## CuRuCa (Imma, No. 74)
ML-r²SCAN results
small-sphere absorption in water over the 400–700 nm range: 16.0 μm²/μm³